Estimated by a model fitted to DFT

1. Pnma Ir2Si(001) on P63mc MoN(10-11): ML-r2SCAN+rVV10 work of separation W_sep 3.4 J/m^2
2. Fd-3m PrPt2(110) on Pm-3m SrHg(110): ML-r2SCAN+rVV10 work of separation W_sep 2.1 J/m^2
3. I4/mmm In(101) on R-3m Bi(01-12): ML-r2SCAN+rVV10 work of separation W_sep 0.7 J/m^2
4. Ti(0001) on NaCl(110) (rock salt structure): ML-r2SCAN+rVV10 (remark: this method failed a lab check: a work of adhesion's change between two substrates) work of separation W_sep 0.9 J/m^2